These calculated values have been blurred a little, so none is exact

[approximate DFT-HSE06] polar orthorhombic HfO2 (space group Pca2_1), tantalum-on-hafnium substitution next to a hydrogen interstitial (remark: some electrons of Ta_Hf–H_i(-6) may be the host's own; Ta_Hf–H_i(-6) may not be converged; some electrons of Ta_Hf(-5) may be the host's own; Ta_Hf(-5) may not be converged): complex binding energy for (Ta_Hf–H_i)′′′′′′ formed from Ta_Hf′′′′′ + H_i′ (positive = bound) = -0.07 eV
[approximate DFT-HSE06] α-Al2O3 (space group R-3c), Ge on Al's site next to Zr on Al's site: complex binding energy for (Ge_Al–Zr_Al)′ formed from Ge_Al′ + Zr_Al^{×} (positive = bound) = 1.3 eV